# Learned estimates of DFT results for materials that may not exist

[ML-r²SCAN+rVV10] orthorhombic Ca₃AsN (110) on a rock-salt MgO (100) substrate, fit 2 (remark: this method failed a lab check): work of separation (WoS) = 0.5 J/m^2
[ML-r²SCAN+rVV10] P-3m1 SnS2(0001) on Fddd RuGa2(111) (remark: this method failed a lab check): work of separation (WoS) = 1.1 J/m^2
[ML-r²SCAN+rVV10] F-43m TiNiSn(110) on Fd-3m PrPt2(111) (remark: this method failed a lab check): work of separation (WoS) = 3.2 J/m^2
[ML-r²SCAN+rVV10] cubic La₂Hf₂O₇ (110) on a cubic HfRu (110) substrate (remark: this method failed a lab check): work of separation (WoS) = 1.5 J/m^2